Estimated by a model fitted to DFT

crystal	system	method	remark	ε(-3/-4) − E_V [eV]
ferroelectric orthorhombic HfO2	single In atom replacing Hf immediately neighbouring Cu substituting for Hf	estimated HSE06	shallow levels aren't counted	3.08